These notes report only estimates from a machine-learned model of what the named methods would give, not calculations or measurements. Some random noise has been added.

When Bi substituting for Te and the Hf interstitial side by side in zinc-blende CdTe is treated with surrogate HSE06, the binding energy (neutral pair relative to its separate neutral parts, positive if bound) is 2.3 eV.
Here the association energy (energy released on pairing, with all species neutral) for the nearest-neighbour pair of the Si-on-S substitution and W occupying one Zn site in zinc-blende ZnS is given by surrogate HSE06 as about 4.4 eV.
Turning to a pair of adjacent defects in zinc-blende ZnS comprising substitutional Mg on the Zn site and the Ti interstitial, the surrogate HSE06 pair dissociation energy (energy needed to split the neutral pair into isolated neutral defects) amounts to 1.0 eV.
When zinc-blende GaSb with Sn on the Ga sublattice sitting right next to Ba on the Ga sublattice is treated with surrogate HSE06, the defect binding energy (pair and separate parts all uncharged, positive means bound) is 1.2 eV.
Applied to the N_O substitutional defect in the first coordination shell of a single vanadium interstitial in In2O3 (Ia-3) (remark: all defects neutral), surrogate HSE06 gives the pair binding energy as 3.7 eV.
Our surrogate HSE06 estimate of the pair binding strength (energy by which the neutral pair lies below its separate neutral constituents) for interstitial Hf directly beside Cl substituting for O in hafnon, HfSiO4 is -0.94 eV.
Property: binding energy (cost of moving the two defects far apart, all species neutral); system: the Zr_i defect and substitutional S on the O site in adjacent positions in the monoclinic HfO2 lattice; surrogate HSE06 value: 0.4 eV.
The table lists the surrogate HSE06 binding energy (drop in energy from two distant neutral defects to one neutral pair) for the 1NN complex of Pd at an interstitial site with interstitial Fe in rutile GeO2 as 0.4 eV.
In this work, the defect-defect binding energy for a single Se vacancy with one Ga atom in place of a host W atom as its nearest neighbour in monolayer WSe2 (remark: all defects neutral) at the surrogate HSE06 level is 1.9 eV.
Using surrogate HSE06, we find that the complex binding energy (sum of the two neutral formation energies minus that of the neutral pair) for a defect pair in wurtzite AlN with Nb on the Al sublattice next to substitutional As on the N site is 0.56 eV.
For reference, the surrogate HSE06 binding energy (cost of moving the two defects far apart, all species neutral) for substitutional Ta on the Y site next to substitutional Nb on the Y site in bixbyite Y2O3 is about -0.7 eV.
Question: For the nearest-neighbour pair of substitutional Bi on the As site and one Ru atom in an interstitial position in zinc-blende BAs (remark: all defects neutral), what is the defect-defect binding energy in surrogate HSE06? Answer: about 0.1 eV.
Using surrogate HSE06, we find that the defect-defect binding energy for Be occupying one In site adjacent to substitutional Te on the P site in InP (F-43m) (remark: all defects neutral) is 1.9 eV.
The surrogate HSE06 value of the binding energy (cost of moving the two defects far apart, all species neutral) for the Sb-on-Se substitution paired with the Mn_i defect at nearest-neighbour distance in ZnSe (F-43m) is 2.73 eV.
For one Au atom in an interstitial position captured by a vacant O site in anatase TiO2 (remark: all defects neutral), the surrogate HSE06 defect-defect binding energy is about 3.4 eV.
Checked the surrogate HSE06 neutral-state binding energy for the 1NN complex of Ti on the Zr sublattice with the Si vacancy in zircon, ZrSiO4 and got about 2.5 eV.
The surrogate HSE06 number for the defect-pair binding energy (all species neutral, positive for attraction) of Mn substituting for Ce and As on the O sublattice in adjacent positions in the fluorite CeO2 lattice is 3.6 eV.
